non-crystalline Al0.4La0.37Si0.23Ox
functional: ML-r2SCAN
remark: a learned potential made the glass
estimated band gap E_g including band-tail states: 4.32 eV

non-crystalline Sc0.71Te0.29Ox
functional: ML-HSE06
remark: a learned potential made the glass
estimated band gap E_g including band-tail states: 4.11 eV

amorphous Ir51Ta49 oxynitride with 7% N
functional: ML-r2SCAN
remark: a learned potential made the glass
estimated band gap E_g including band-tail states: 2.59 eV

amorphous Y42As28Al23Ta7 oxide
functional: ML-HSE06
remark: a learned potential made the glass
estimated band gap E_g including band-tail states: 5.03 eV

amorphous Ge45Mg43Ti12 oxide
functional: ML-r2SCAN
remark: a learned potential made the glass
estimated band gap E_g including band-tail states: 3.46 eV

amorphous Ge39Si19Se42
functional: ML-r2SCAN+D3
remark: a learned potential made the glass
estimated E_g (without band tails): 1.42 eV

amorphous Ge22Se78
functional: ML-HSE06
remark: a learned potential made the glass
estimated E_g (without band tails): 2.39 eV

non-crystalline Al0.34Mg0.28Sc0.21Si0.17Ox
functional: ML-HSE06
remark: a learned potential made the glass
estimated band gap E_g including band-tail states: 5.32 eV

non-crystalline SiTiOx (Si:Ti = 56:44)
functional: ML-r2SCAN
remark: a learned potential made the glass
estimated band gap E_g including band-tail states: 3.27 eV

non-crystalline silicon titanium oxynitride (Si0.61Ti0.39O1.263N0.491)
functional: ML-r2SCAN
remark: a learned potential made the glass
estimated band gap E_g including band-tail states: 2.01 eV

amorphous As29Ge19S52
functional: ML-HSE06
remark: a learned potential made the glass
estimated E_g (without band tails): 2.52 eV

non-crystalline Al0.57Sc0.25Ta0.18Ox
functional: ML-HSE06
remark: a learned potential made the glass
estimated band gap E_g including band-tail states: 5.15 eV

non-crystalline silicon aluminum oxynitride (Si0.56Al0.44O0.965N0.543)
functional: ML-HSE06
remark: a learned potential made the glass
estimated band gap E_g including band-tail states: 4.46 eV

non-crystalline Ti0.61Si0.26Sc0.13Ox
functional: ML-HSE06
remark: a learned potential made the glass
estimated band gap E_g including band-tail states: 4.17 eV

non-crystalline Si0.97Ta0.03Ox
functional: ML-HSE06
remark: a learned potential made the glass
estimated band gap E_g including band-tail states: 6.26 eV

non-crystalline Te0.31Se0.28Ge0.21Sb0.2
functional: ML-r2SCAN+D3
remark: a learned potential made the glass
estimated E_g (without band tails): 1.20 eV

amorphous Sr60La33Si7 oxide
functional: ML-HSE06
remark: a learned potential made the glass
estimated band gap E_g including band-tail states: 4.20 eV

non-crystalline silicon strontium titanium oxynitride (Si0.67Sr0.22Ti0.11O1.083N0.464)
functional: ML-HSE06
remark: a learned potential made the glass
estimated band gap E_g including band-tail states: 3.41 eV

non-crystalline Sb0.36As0.28Si0.23Te0.13
functional: ML-r2SCAN+D3
remark: a learned potential made the glass
estimated E_g (without band tails): 1.12 eV

non-crystalline strontium silicon tantalum oxynitride (Sr0.74Si0.2Ta0.06O0.728N0.375)
functional: ML-HSE06
remark: a learned potential made the glass
estimated band gap E_g including band-tail states: 2.81 eV

amorphous Ta48Al49Ti3 oxynitride with 37% N
functional: ML-r2SCAN
remark: a learned potential made the glass
estimated band gap E_g including band-tail states: 2.54 eV

non-crystalline Ta0.41Si0.39Al0.2Ox
functional: ML-r2SCAN
remark: a learned potential made the glass
estimated band gap E_g including band-tail states: 3.76 eV

amorphous As69La18Ti13 oxynitride with 20% N
functional: ML-r2SCAN
remark: a learned potential made the glass
estimated band gap E_g including band-tail states: 2.34 eV

non-crystalline Si0.96Y0.04Ox
functional: ML-r2SCAN
remark: a learned potential made the glass
estimated band gap E_g including band-tail states: 5.22 eV